Formula  Space group  System  Theory  Barrier height for migration [eV]
KCu2PS4  Pmn21  P diffusion via vacancies, ion charge: 1, path: the easiest  ML-HSE06 on a learned potential's paths  1.17
V6Ru5Pt4Rh11  Fm-3m  Rh migration by the vacancy mechanism, path: the easiest  ML-r2SCAN on a learned potential's paths  1.94
SrVO3  R-3  diffusion of interstitial Sr, ion charge: 1, path: the easiest  ML-r2SCAN on a learned potential's paths  0.75
H6C2SNO2  P-1  C diffusion via vacancies, ion charge: 1, path: the easiest  ML-r2SCAN on a learned potential's paths  1.05
BeCa7Se8  F-43m  Be migration by the interstitial mechanism, charge: 2, path: the easiest  ML-r2SCAN on a learned potential's paths  0.81
Sc5Cu2Au3  I-43m  Au migration by the interstitial mechanism, path: the easiest  ML-r2SCAN on a learned potential's paths  0.50
MnS2  R3m  S migration by the interstitial mechanism, path: the easiest  ML-HSE06 on a learned potential's paths  0.52
pucherite (BiVO4)  -  diffusion of interstitial Bi, ion charge: 2, path: the easiest  ML-r2SCAN+rVV10 on a learned potential's paths  0.83
RhInN2  I-42d  diffusion of interstitial Rh, ion charge: 1, path: the easiest  ML-r2SCAN on a learned potential's paths  1.01
Ca12Al14O33  I-4  Ca migration by the vacancy mechanism, charge: 2, path: the easiest  ML-r2SCAN on a learned potential's paths  1.77
Al2V12Ga2Si3  Pm-3  vanadium diffusion via vacancies, path: the easiest  ML-r2SCAN on a learned potential's paths  0.74
ordered Zn0.75Cd0.25Te  P-43m  Zn diffusion via vacancies, ion charge: 2, path: the easiest  ML-HSE06 on a learned potential's paths  1.27
wurtzite-derived Zn3MoN4  -  diffusion of interstitial Zn, ion charge: 2, path: the easiest  ML-r2SCAN on a learned potential's paths  0.29
Ba3Mg6Zn2W2O17  P-1  Ba migration by the interstitial mechanism, charge: 2, path: the easiest  ML-HSE06 on a learned potential's paths  1.10
Pb4SnTi3O12  I4mm  Pb migration by the interstitial mechanism, charge: 2, path: the easiest  ML-HSE06 on a learned potential's paths  0.08
Bi2W3O12  C2/c  Bi diffusion via vacancies, ion charge: 3, path: the easiest  ML-r2SCAN on a learned potential's paths  2.06
MgGa2SnO6  R3  O diffusion via vacancies, ion charge: -2, path: the easiest  ML-r2SCAN on a learned potential's paths  1.31
Ir15O2  P-3  diffusion of interstitial O, path: the easiest  ML-r2SCAN on a learned potential's paths  1.70
HgGeO3  Fdd2  O migration by the vacancy mechanism, charge: -2, path: the easiest  ML-r2SCAN+U on a learned potential's paths  0.65
Ra2Cu2NiAg2Se2O4  C2/c  Ag migration by the interstitial mechanism, charge: 1, path: the easiest  ML-r2SCAN on a learned potential's paths  0.14
GaP  F-43m  Ga migration by the vacancy mechanism, charge: 3, path: the easiest  ML-r2SCAN+rVV10 on a learned potential's paths  1.97
MgO  P63mc  O migration by the vacancy mechanism, charge: -2, path: the easiest  ML-r2SCAN on a learned potential's paths  1.74
CaBiZnVO6  Ama2  Zn diffusion via vacancies, ion charge: 3, path: the easiest  ML-r2SCAN on a learned potential's paths  1.20
Y3WN5  P21/m  W migration by the interstitial mechanism, charge: 2, path: the easiest  ML-HSE06 on a learned potential's paths  1.31
Ti4AlN3  P63/mmc  Al diffusion via vacancies, path: the easiest  ML-r2SCAN on a learned potential's paths  0.97
Ba3YB9O18  P63/m  Ba diffusion via vacancies, ion charge: 2, path: the easiest  ML-r2SCAN on a learned potential's paths  1.68
Ca2In2O5  Ima2  Ca migration by the vacancy mechanism, charge: 2, path: the easiest  ML-HSE06 on a learned potential's paths  1.43
PoSn3O8  Immm  O diffusion via vacancies, ion charge: -2, path: the easiest  ML-HSE06 on a learned potential's paths  1.10
SrBi2O4  P21/m  Sr diffusion via vacancies, ion charge: 2, path: the easiest  ML-r2SCAN on a learned potential's paths  1.19
Ba3BeO4  Cm  Ba diffusion via vacancies, ion charge: 2, path: the easiest  ML-HSE06 on a learned potential's paths  0.89
Sr2PbO4  I4/mmm  Sr diffusion via vacancies, ion charge: 2, path: the easiest  ML-HSE06 on a learned potential's paths  1.03
V2CoIr9  P4/mmm  diffusion of interstitial Ir, path: the easiest  ML-r2SCAN on a learned potential's paths  0.83